Properties predicted by machine learning for possibly hypothetical materials

ML-r²SCAN+rVV10 run on InIrF6 [C2/m, monoclinic] finished: energy offset ΔE to the next same-spin valence band = 0.058 eV